Surrogate-model predictions for possibly hypothetical materials

* triclinic TlGeTe₂(100) slab (No. 2): ML-DFT-r2SCAN VBM depth below vacuum 4.60 eV
* monolayer Bi2Te3 on NiTe2: ML-r2SCAN+rVV10 with HSE06 band edges (remark: this method failed a lab check) Schottky barrier height for electrons -0.44 eV